Re (rhenium) (space group Pm-3n), dilute limit of Nb doping
functional: ML-DFT-r2SCAN
impurity solution energy relative to its pure element: -0.3 eV

Cs2PtP2 (space group Cmcm), Ba substituting for Cs, Δμ at the growth limit of lowest defect ΔHf
functional: ML-r²SCAN+rVV10 with HSE06 band edges
remark: further charges may be stable
formation energy with the Fermi level at midgap: 0.7 eV

monolayer WSi2N4 on an Au (100) electrode
functional: ML-r²SCAN+rVV10 with HSE06 band edges
remark: this method failed a lab check
electron Schottky barrier: 1.5 eV

MnAu2S2 (space group I4_1/amd), Au self-interstitial
functional: ML-r²SCAN+rVV10 with HSE06 band edges
remark: further charges may be stable
donor level (+/0) above Ev: 1.3 eV

Y3Lu12ScSe6O18 (space group Pnnm)
functional: ML-HSE06, on the structure from r²SCANh
electronic contribution to the relative permittivity at the HSE06 level: 4.7

In2Se5(20-1) (space group C2/m)
functional: ML-r²SCAN+rVV10
ionization potential (IP): 5.6 eV

La2Cu2O5 (space group P6_3/m)
functional: ML-r²SCAN+U
average electron effective mass: 5 m_e

W (tungsten) (space group Pm-3n), dilute limit of Te doping
functional: ML-DFT-r2SCAN
impurity solution energy relative to its pure element: 3.0 eV

amorphous Co67B23Ta10
functional: ML-DFT-r2SCAN
remark: a learned potential made the glass
formation energy per atom: 0.0 eV per atom

monolayer Bi2Te3 on a Hf (10-10) electrode
functional: ML-r²SCAN+rVV10 with HSE06 band edges
remark: this method failed a lab check
electron Schottky barrier: -0.6 eV

Cd2HgGe2S6(110) (space group P2_1)
functional: ML-DFT-r2SCAN
ionization potential (IP): 6.1 eV

TlCu2Se2 (space group Imma), (110) surface
functional: ML-DFT-r2SCAN
r²SCAN adsorption energy of Cl: -0.2 eV

PbSe (lead selenide) (space group Fm-3m), V_Se migration, ion charge: -2, path: the easiest
functional: ML-r²SCAN+rVV10 on a learned potential's paths
E_mig: 1.6 eV

Ta5W4 (space group I4/mmm)
functional: ML-DFT-r2SCAN
E_f: -0.1 eV per atom

MgMoO4 (space group C2/m), N on O's site
functional: ML-DFT-HSE06
remark: further charges may be stable
acceptor level (0/-) above Ev: 1.9 eV

amorphous Pt55Ge21S24
functional: ML-DFT-r2SCAN
remark: a learned potential made the glass
static dielectric constant ε0: 17

DySb2 (dysprosium diantimonide) (space group P2_1/m)
functional: ML-r²SCAN+rVV10
remark: 4f levels left out
estimated band gap Eg: 0.0 eV

PbTc2O5 (space group Pmmn)
functional: ML-DFT-r2SCAN
static dielectric constant κ: 33

monolayer SnS on a RhTe2 electrode
functional: ML-r²SCAN+rVV10 with HSE06 band edges
remark: this method failed a lab check
electron Schottky barrier: 1.5 eV

amorphous In0.8Er0.2O1.5 on 4H-SiC
functional: ML-r²SCAN with hybrid band edges
remark: a learned potential made the glass; this method failed a lab check; 4f levels left out
ΔEc (In0.8Er0.2O1.5 relative to 4H-SiC): -1.8 eV

CrAgAu6 (space group P4/mmm)
functional: ML-DFT-PBEsol
rigidity modulus: 28 GPa

HfNb4N3 (space group I4/mmm)
functional: ML-DFT-PBEsol
rigidity modulus: 120 GPa

Ti3Al7(100) (space group C2/m)
functional: ML-RPBE
RPBE-calculated nitrogen adsorption energy ΔE_N*: -1.5 eV

Zn3O(SeO4)2 (space group P2_1/m)
functional: ML-DFT-HSE06
high-frequency dielectric constant: 3.0